All results below come from a machine-learned surrogate that estimates what the named method would give; none is a calculation or measurement. Some random noise has been added.

Surrogate r2SCAN+rVV10 predicts the relaxed work of separation (impurity left on the energetically preferred surface) for Au(001) on IrO2(101) (rutile structure) with chromium impurities at 4.1e14 cm⁻² between them (remark: this method has passed no lab check, and failed one on pairs that react) to be 2.2 J/m2.
Note that the surrogate r2SCAN+rVV10 work of adhesion (energy per area to part the interface into relaxed surfaces, leaving the impurity where the energy is lower) for the NiAl(110)/Ta2C(01-12) (anti-CdI2 structure) boundary decorated with titanium at 8.8 atoms per nm² (remark: this method has passed no lab check, and failed one on pairs that react) is 3.8 J/m2.
With surrogate r2SCAN+rVV10, the interfacial work of separation (both surfaces relaxed, impurity retained by the one that binds it more strongly) for the W(110)-on-ZrO2(110) (polar orthorhombic hafnia structure) interface carrying 5.4e14 atoms/cm² of hydrogen (remark: this method failed a lab check: a work of adhesion's change between two substrates) is 1.7 J/m2.
For a system consisting of the Al3Sc(111)/Al-terminated V2AlC(0001) (211 MAX structure) interface with fluorine at 0.92 monolayer coverage (remark: not checked against measurements), the surrogate DFT (r2SCAN) relaxed work of separation is about 0.69 J/m2.
Property: work of adhesion (energy per area to part the interface into relaxed surfaces, leaving the impurity where the energy is lower); system: an interface holding an amount of oxygen equivalent to 0.80 ML between Mg(0001) and HfO2(-111) (baddeleyite structure) (remark: not checked against measurements); surrogate DFT (r2SCAN) value: about 2.1 J/m2.
Checked the surrogate r2SCAN+rVV10 relaxed work of separation for an interface holding hydrogen at a coverage of 0.14 ML between Co(0001) and N-terminated MoN(11-20) (δ-MoN structure) (remark: this method has passed no lab check, and failed one on pairs that react) and got 2.0 J/m2.
We consider the Sn(100)/Al-terminated V2AlC(0001) (211 MAX structure) stack with 1.2e15 chlorine atoms per square centimetre between the layers (remark: not checked against measurements), for which the surrogate DFT (r2SCAN) work of separation (relaxed, with the impurity staying on whichever surface gives the lower energy) is about 0.72 J/m2.
Method: surrogate DFT (r2SCAN); property: relaxed separation energy per unit area; structure: Au(111) bonded to NiSi2(110) (fluorite structure) with 0.91 ML of aluminum in between (remark: not checked against measurements); value: 1.98 J/m2.
What does surrogate DFT (r2SCAN) give for the work of separation of the NiAl(110)/MgF2(110) (rutile structure) interface with 12.6 atoms of boron per square nanometre (remark: not checked against measurements)? 0.1 J/m2.
For the interface between Ti(0001) and HfC(001) (rock salt structure) containing hydrogen impurities at 3.7e14 cm⁻² (remark: this method has passed no lab check, and failed one on pairs that react), the work of separation (relaxed separated slabs minus the joined interface, per unit area, with the impurity on its preferred side) expected from surrogate r2SCAN+rVV10 is 3.1 J/m2.
Turning to Cd(0001) bonded to CoSi(110) (FeSi structure) with fluorine at a coverage of 2/3 ML in between (remark: not checked against measurements), the surrogate DFT (r2SCAN) relaxed separation work (lower of the values for leaving the impurity on the film or on the substrate) amounts to 0.3 J/m2.
For the interface between Cu(111) and Nb-terminated NbB2(0001) (aluminium diboride structure) containing 1/4 ML of boron (remark: not checked against measurements), the surrogate DFT (r2SCAN) work of separation after relaxation is 4.0 J/m2.
Applied to a film of Cu(111) on MgF2(110) (rutile structure) with titanium impurities at 3.4e14 cm⁻² at the interface (remark: this method failed a lab check: a work of adhesion's change between two substrates), surrogate r2SCAN+rVV10 gives the work of adhesion (energy per area to part the interface into relaxed surfaces, leaving the impurity where the energy is lower) as 0.7 J/m2.
Checked the surrogate DFT (r2SCAN) impurity-modified work of separation for TaB(101) (CrB structure) coated with Au(001), with 1/3 ML of fluorine at the boundary (remark: not checked against measurements) and got 1.4 J/m2.
With exchange and correlation described by surrogate DFT (r2SCAN), the relaxed adhesion energy (work per area to split the interface, minimized over which surface keeps the impurity) for the interface between In(101) and La2SiO5(-101) (X1 oxyorthosilicate structure) containing 13.1 fluorine atoms per square nanometre (remark: not checked against measurements) is 0.78 J/m2.
